Estimated by a model fitted to DFT

Q: What does surrogate r²SCAN+rVV10 give for P4/mmm CoPt(001) on P21/m ZrTe3(001)?
A: The separation work is 1.8 J/m2.